Machine-learning estimates for real and hypothetical materials (not first-principles results).

formula & method & γ_int [J/m2] \\
\hline
Nb4N5/diamond (110) stack & ML-r²SCAN & 4.38 \\
NbCo2Ga/Si (001) stack, with Li segregated at the interface & ML-r²SCAN & 1.06 \\
TiRu/Si (110) stack & ML-r²SCAN & 0.81 \\
Sc5Si3 on AlGaN2(000-1) & ML-r²SCAN & -0.58 \\
TaC on diamond(111) & ML-r²SCAN & 3.89 \\
Na/6H-SiC (0001) stack & ML-r²SCAN & 1.94 \\
Hf3Si2/ZnO (10-10) stack & ML-r²SCAN & -2.00 \\
ScGa/GaAs (110) stack & ML-r²SCAN & -0.30 \\
TiPdGe on Si(001), with segregated B & ML-r²SCAN & 0.77 \\
YC2/Ga2AsSb (001) stack & ML-r²SCAN & -0.27 \\
La2Sn5/c-BN (110) stack & ML-r²SCAN & 2.94 \\
TiS on SiGe(110) & ML-r²SCAN & 1.20 \\
CaSi2/InP (110) stack & ML-r²SCAN & -0.34 \\
LaSi/GaN (10-10) stack & ML-r²SCAN & 0.54 \\
AuAl2/CdZnTe2 (001) stack & ML-r²SCAN & 0.80 \\
Hf2Ni on Si(001), with segregated F & ML-r²SCAN & -0.94 \\